Predictions of a model fitted to DFT for real and hypothetical materials (not simulated directly):

Q: What does ML-r2SCAN+rVV10 give for the (103) facet of ErHfSb$_2$ (erbium hafnium antimonide) in I4$_1$/amd, #141?
A: The vacuum work function is 3.94 eV.

Q: What does ML-r²SCAN give for HfTiMoRh in F-43m?
A: The intraband plasma frequency is 5.17 eV.